1. (La,Ti)Ox-inserted amorphous SiO₂/HfO₂ (inserted cations: 75% La, 25% Ti): ML-DFT-r2SCAN (remark: a learned potential made the glass; this method failed a lab check; the HfO2 is largely crystalline) threshold voltage shift -0.50 V
2. Cu₂InAlS₄ (I-42m, tetragonal), Si_Al center: ML-DFT-HSE06 (remark: further charges may be stable) (0/+1) charge transition level above the VBM 1.7 eV
3. BTa2O6 (R32), (11-23) surface: ML-DFT-r2SCAN γ_surf 1.0 J/m2
4. Dy₅Ru₂O₁₂(11-2) surface (C2/m, monoclinic): ML-DFT-r2SCAN (remark: 4f levels left out) E_vac − E_VBM 5.2 eV
5. NaSr2C6S2 (P3m1): ML-DFT-r2SCAN plasma frequency 3.3 eV
6. GeTe₂ (P2₁/c, monoclinic): ML-HSE06 with spin-orbit coupling estimated E_gap 0.9 eV
7. KAuSe (Cmcm, orthorhombic): ML-r2SCAN and r2SCAN+rVV10 optical permittivity ε_opt 4.8
8. Nb(110) on ThO2(110) (fluorite structure): ML-r2SCAN+rVV10 with HSE06 band edges n-SBH 1.9 eV
9. Cd₃InNS₃ (Pmn2₁, orthorhombic): ML-DFT-r2SCAN electronic contribution to the dielectric constant from r2SCAN 6.2
10. ZnBeSe₂ (I-42d, tetragonal): ML-DFT-r2SCAN formation enthalpy -0.9 eV atom⁻¹
11. crystalline Ti₃ScN₄/a-SiO₂ gate stack: ML-DFT-r2SCAN (remark: a learned potential made the glass; this method failed a lab check) gate electrode EWF 3.4 eV
12. junction between Zn₀.₁₂₅Cd₀.₈₁₂₅Mg₀.₀₆₂₅Te and Mg₀.₂₅Cd₀.₇₅Te, coherently strained to (001)-oriented MgS₀.₁₂₅Se₀.₀₆₂₅Te₀.₈₁₂₅: ML-HSE06 + SOC (remark: this method failed a lab check) conduction band step from Zn₀.₁₂₅Cd₀.₈₁₂₅Mg₀.₀₆₂₅Te to Cd₀.₇₅Mg₀.₂₅Te 0.1 eV
13. P4/nmm BiOF(001)/Cmcm BaCdOS(110) heterojunction: ML-r2SCAN+rVV10 with HSE06 band edges valence band step from BaCdOS to BiOF -2.4 eV
14. fcc Au, dilute-limit S incorporation: ML-DFT-r2SCAN heat of solution ΔH_sol from the pure element 1.4 eV
15. I-42d ZnSnP2(110) on F-43m ZnS(111)A: ML-r2SCAN+rVV10 with HSE06 band edges valence band step from ZnS to ZnSnP₂ 1.1 eV
16. Hf₈Sn(211) surface (I4/mmm, tetragonal): ML-DFT-r2SCAN E_vac − EF 3.7 eV
17. FeNbO4 (P2/c), interstitial Nb: ML-DD-RSH-CAM (remark: further charges may be stable) acceptor ionization energy (−1/0) 4.0 eV
18. FeCrO₃ (P1, triclinic): ML-DFT-r2SCAN εs 17
19. PbSnSe₂(001) surface (P2₁/c, monoclinic): ML-r2SCAN+rVV10 γ_surf 0.3 J/m2
20. Y₆O₈(O₂) (C2/m, monoclinic): ML-DFT-r2SCAN orientation-averaged linear expansion coefficient α(300 K) 7 ppm/°C
21. Ti₆Nb₉Cr₂Au₃C₈ (P31m, trigonal): ML-r2SCAN, quasi-harmonic to first order αV/3 at 300 K (r2SCAN) 7 ppm/°C
22. NdPtIn (P-62m, hexagonal), V_Nd× center, Nd-rich conditions: ML-DFT-r2SCAN energy of formation 3.7 eV
23. Ru(0001)/orthorhombic perovskite-structured LaInO₃(001) interface: ML-r2SCAN+rVV10 (remark: this method failed a lab check) ideal work of separation 2.1 J/m2
24. Hf₄Hg₂N (Pca2₁, orthorhombic): ML-DFT-r2SCAN B0 140 GPa